Within ML-r2SCAN meta-GGA, Sr2Rh3Ir (R-3m) is found to have a states at the Fermi level of 0.82 per eV per atom. Within ML-r2SCAN meta-GGA, Sr3Ni2P3 (Cmcm) is found to have a states at the Fermi level of 0.312 per eV per atom. Within ML-r2SCAN meta-GGA, La2SiIr2Ru2W (R3) is found to have a states at the Fermi level of 0.518 per eV per atom. Within ML-r2SCAN meta-GGA, Ca3Co8B6 (Fmmm) is found to have a states at the Fermi level of 0.302 per eV per atom. Within ML-r2SCAN meta-GGA, Y6Cu2Zn (F-43m) is found to have a states at the Fermi level of 0.91 per eV per atom. Within ML-r2SCAN meta-GGA, LaY7Zn32Pd7 (P4/mbm) is found to have a states at the Fermi level of 0.416 per eV per atom. Within ML-r2SCAN meta-GGA, Y2Fe3Ga6 (P-62m) is found to have a states at the Fermi level of 0.483 per eV per atom. Within ML-r2SCAN meta-GGA, Sc8Zn3Cu4Mo2W (F-43m) is found to have a states at the Fermi level of 0.685 per eV per atom. NbMnAg (I-42d) was studied in ML-r2SCAN meta-GGA, where its states at the Fermi level equals 0.506 per eV per atom. Pt3AlIn3Ge2 (P-62m) was studied in ML-r2SCAN meta-GGA, where its states at the Fermi level equals 0.278 per eV per atom. TaVPd6 (Pmm2) was studied in ML-r2SCAN meta-GGA, where its states at the Fermi level equals 0.526 per eV per atom. Within ML-r2SCAN meta-GGA, GaRhCu2 (Cmm2) is found to have a states at the Fermi level of 0.344 per eV per atom. TiNbZr (Amm2) was studied in ML-r2SCAN meta-GGA, where its states at the Fermi level equals 1.18 per eV per atom. Within ML-r2SCAN meta-GGA, TaZr3Ru2 (Pmc2_1) is found to have a states at the Fermi level of 0.72 per eV per atom. In6CuAu2 (P-3m1) was studied in ML-r2SCAN meta-GGA, where its states at the Fermi level equals 0.354 per eV per atom. Within ML-r2SCAN meta-GGA, PdPt3Cu2 (P-3m1) is found to have a states at the Fermi level of 0.82 per eV per atom. Within ML-r2SCAN meta-GGA, TiAuSi (Pnma) is found to have a states at the Fermi level of 0.567 per eV per atom. Mg2PdAg (Fm-3m) was studied in ML-r2SCAN meta-GGA, where its states at the Fermi level equals 0.305 per eV per atom. LaYGa4 (F-43m) was studied in ML-r2SCAN meta-GGA, where its states at the Fermi level equals 0.581 per eV per atom. Within ML-r2SCAN meta-GGA, Ta4BTe5 (C2/m) is found to have a states at the Fermi level of 0.274 per eV per atom. Sr5Ge2 (C2/c) was studied in ML-r2SCAN meta-GGA, where its states at the Fermi level equals 0.191 per eV per atom. Within ML-r2SCAN meta-GGA, SmTiP (P6_3/mmc) is found to have a states at the Fermi level of 0.495 per eV per atom. Hf3PdCu2Zn3 (P-62m) was studied in ML-r2SCAN meta-GGA, where its states at the Fermi level equals 0.696 per eV per atom. Y2Mg3Ta3Cu (P4/mmm) was studied in ML-r2SCAN meta-GGA, where its states at the Fermi level equals 0.75 per eV per atom.